According to ML-DFT-r2SCAN, crystalline MoTaN2 on amorphous Al2O3 (remark: a learned potential made the glass; this method failed a lab check) has an effective work function (EWF) of 4.86 eV.